| formula | symmetry | case | functional | remark | (+/0) thermodynamic transition level above the valence band edge [eV] |
|---|---|---|---|---|---|
| ZnTe | P63mc | Sb on Te's site | ML-r²SCAN with HSE06 band edges | further charges may be stable | 0.0 |
| Ag3VTe4 | P-43m, No. 215 | vanadium vacancy | ML-r²SCAN+rVV10 with HSE06 band edges | further charges may be stable | 0.1 |
| CdGeN2 | Pna21 | In on Cd's site | ML-r²SCAN with HSE06 band edges | further charges may be stable | 2.2 |
| Mg3As2 | P42/nmc | Sc on Mg's site | ML-HSE06 | further charges may be stable | 1.7 |
| Cd2MgTe3 | Cc, No. 9 | interstitial Cd | ML-r²SCAN+rVV10 with HSE06 band edges | further charges may be stable | 1.6 |
| GaAs | P6_3mc, No. 186 | Si-for-Ga substitution | ML-r²SCAN with HSE06 band edges | further charges may be stable | 1.3 |
| ScSiTe3 | P-31m | Sb on Te's site | ML-DD-RSH-CAM | further charges may be stable | 0.3 |
| Rb3NbSe4 | Pnma, No. 62 | Br-for-Se substitution | ML-HSE06 | further charges may be stable | 1.8 |
| CuSbS3 | R-3, No. 148 | S vacancy | ML-DD-RSH-CAM | further charges may be stable | 0.8 |
| Cs4Mg3F10 | Cmce | Cs vacancy | ML-r²SCAN with HSE06 band edges | further charges may be stable | 1.0 |
| HfO2 | Pbcn, No. 60 | F-for-O substitution | ML-r²SCAN with HSE06 band edges | further charges may be stable | 5.6 |
| SnO2 | Pbcn | F on O's site | ML-r²SCAN with HSE06 band edges | further charges may be stable | 3.1 |
| AgHg2PO4 | Pbam, No. 55 | Cl-for-O substitution | ML-r²SCAN+rVV10 with HSE06 band edges | further charges may be stable | 1.6 |
| Ca3AsCl3 | Pm-3m, No. 221 | O-for-As substitution | ML-HSE06 | further charges may be stable | 2.3 |
| Mg6GeO8 | Fm-3m, No. 225 | Cr-for-Mg substitution | ML-DD-RSH-CAM | further charges may be stable | 5.1 |
| TaMoReS6 | P1, No. 1 | interstitial Re | ML-r²SCAN with HSE06 band edges | further charges may be stable | 0.9 |